Crystal	Symmetry	Functional	ρ(300 K) [μΩ cm]
O12Ra3Ru4Sr	I-4m2, No. 119	ML-r²SCAN	85
NbPdV2	I4mm, No. 107	ML-r²SCAN	44.1
CaRhSr2	Pnma, No. 62	ML-r²SCAN	35.0
PrN	Pm-3m	ML-r²SCAN	83
MoAl	Pm-3m	ML-PBEsol	15.8
Sc6GaAl	P4/mmm	ML-r²SCAN	55
ordered Si0.5Sn0.5Pd	Fm-3m, No. 225	ML-PBEsol	21.3
Ir4La8Rh	R-3m, No. 166	ML-r²SCAN	55